A fitted model's guesses for real and hypothetical materials (not calculations).

ML-r²SCAN with HSE06 band edges run on BaCa(CO3)2 (space group P21/m), interstitial Ca (remark: further charges may be stable) finished: trap level Et − Ev (+1/0) = 4.18 eV
ML-r²SCAN with HSE06 band edges run on Ge (space group P63/mmc), Ir on Ge's site (remark: further charges may be stable) finished: trap level Et − Ev (+1/0) = 0.02 eV
ML-DD-RSH-CAM run on Sc2LaN3 (space group P-3m1, no. 164), interstitial scandium (Sc_i) (remark: further charges may be stable) finished: trap level Et − Ev (+1/0) = 0.77 eV
ML-r²SCAN with HSE06 band edges run on AlNiNa2O4 (space group P2/m, no. 10), oxygen monovacancy (V_O) (remark: further charges may be stable) finished: trap level Et − Ev (+1/0) = 1.31 eV
ML-HSE06 run on Mo3MgSr2O12 (space group I4_1/a, no. 88), oxygen monovacancy (V_O) (remark: further charges may be stable) finished: trap level Et − Ev (+1/0) = 3.94 eV
ML-HSE06 run on TlFe7O12 (space group P-1, no. 2), chlorine replacing oxygen (Cl_O) (remark: further charges may be stable) finished: trap level Et − Ev (+1/0) = 2.61 eV
ML-HSE06 run on ordered Hg0.5Cd0.5Te (space group Pna2_1, no. 33), hydrogen at an interstitial site (H_i) (remark: further charges may be stable) finished: trap level Et − Ev (+1/0) = 0.83 eV
ML-r²SCAN with HSE06 band edges run on silicon disulfide (SiS2) (space group P2_1/c, no. 14), bromine replacing sulfur (Br_S) (remark: further charges may be stable) finished: trap level Et − Ev (+1/0) = 2.52 eV